The numbers that follow are not calculations or measurements: all are machine-learned estimates of what the specified method would give. Some random noise has been added.

With surrogate DFT (r2SCAN), the segregation energy (dopant energy at the best interface site minus that inside the semiconductor) for interstitial Cr where YB₁₂ (relaxed from COD 2310102) meets Si(110) (remark: an idealized interface) is -2.6 eV.
With the surrogate DFT (r2SCAN) functional, the interface segregation energy (referenced to the dopant inside the semiconductor, negative if the best interface site attracts it) for interstitial Mn at the boundary between Si(001) and a film of PtGe (remark: an idealized interface) works out to -1.1 eV.
Method: surrogate DFT (r2SCAN); property: segregation energy (minimum dopant energy over interface sites minus its energy within the semiconductor); structure: one Mo atom in an interstitial position where Sn meets Ge(111) (remark: an idealized interface); value: -1.7 eV.
Surrogate DFT (r2SCAN) | the Al interstitial at the TiSb/Si(001) interface (remark: an idealized interface) | segregation energy | about -2.7 eV
Density functional theory with surrogate DFT (r2SCAN) puts the segregation energy (energy change on moving the dopant from inside the semiconductor to its most stable interface site) for As at a site normally held by Si sitting between the NiGa film and the Si(001) surface (remark: an idealized interface) at about -0.4 eV.
